Estimated by a model fitted to DFT

tetragonal BaSrTi₂O₆(110) [perovskite (100)] grown on orthorhombic SrZrO₃(010) was studied in ML-estimated r2SCAN+rVV10, where its work of separation equals 3.07 J/m². Within ML-estimated r2SCAN+rVV10, cubic LaPb₃(110) grown on trigonal MgCl₂(0001) (remark: this method failed a lab check: work of separation) is found to have a work of separation of 0.23 J/m². the Ca(001)–FeB-structured HfSi(111) interface was studied in ML-estimated r2SCAN+rVV10 (remark: this method has passed no lab check, and failed one on pairs that react), where its work of separation equals 1.74 J/m². Within ML-estimated r2SCAN+rVV10, rutile IrO₂(110) grown on cubic Ir(100) is found to have a work of separation of 2.86 J/m².